Output of a DFT surrogate for real and hypothetical materials

When Ca2GaRhO5 (space group R3, no. 146) is calculated with ML-DFT-r2SCAN (remark: without LO-TO splitting), the highest zone-center phonon frequency is 679 cm⁻¹.
When the (041) surface of Cs3Ca4AsSI6 (space group Cmcm, no. 63) (from the bulk band edges) is calculated with ML-DFT-HSE06, the ionization potential is 4.21 eV.
When RaGd2O4 (space group Pnma, no. 62) is calculated with ML-DFT-r2SCAN (remark: without LO-TO splitting), the highest zone-center phonon frequency is 556 cm⁻¹.
When Pt2Si3(0001) with a V(100) overlayer is calculated with ML-r2SCAN+rVV10 (remark: this method failed a lab check), the work of separation is 4.31 J/m².
We ran ML-DFT-r2SCAN on amorphous Si61Mo39 oxynitride with 40% N (remark: a learned potential made the glass) and found that its static dielectric constant is 10.4.
We ran ML-r2SCAN+rVV10 on Sn3Mo(PO4)6 (space group R3, no. 146) and found that its bulk modulus is 59 GPa.
When the junction between MgS and Zn0.8125Cd0.1875S0.3125Se0.6875 (substrate: AlAs0.8125P0.1875(001)) is calculated with ML-HSE06+SOC (remark: this method failed a lab check), the hole barrier from the first layer into the second is -1.56 eV.
When monolayer MoS2 on AuIn2(111) is calculated with ML-r2SCAN+rVV10, the unrelaxed work of separation is 0.47 J/m².
When CeO2(111) covered by Cu3Au(111) is calculated with ML-r2SCAN+rVV10 (remark: this method failed a lab check), the work of separation is 1.13 J/m².
When the LaSn3(110)/ScBO3(10-11) contact is calculated with ML-r2SCAN+rVV10 with HSE06 band edges (remark: this method failed a lab check), the electron barrier is 1.47 eV.
When GaN covered by a-B0.6La0.4O0.91N0.39 is calculated with ML-r2SCAN with hybrid band edges (remark: a learned potential made the glass; this method failed a lab check), the electron barrier is 2.26 eV.
When BaMgTe2 (space group R-3m) is calculated with ML-r2SCAN+rVV10 (remark: without LO-TO splitting), the highest zone-center phonon frequency is 203 cm⁻¹.
We ran ML-DFT-r2SCAN on Sr and Li on each other's sites in SrLi4Ca6W3N11 (space group I41/amd) (charge: 0) and found that its energy to exchange two nearby atoms is 1.97 eV.
We ran ML-r2SCAN+U and HSE06 on NdCr19O48 (space group P1, no. 1) and found that its electronic permittivity is 4.06.
When C14H15PbO2Se2 (space group P21, no. 4) is calculated with ML-r2SCAN+rVV10, the mean electron effective mass is 3.4 electron masses.
We ran ML-DFT-r2SCAN on the (001) surface of Y3Ga2Sn2 (space group Immm) and found that its work function is 2.78 eV.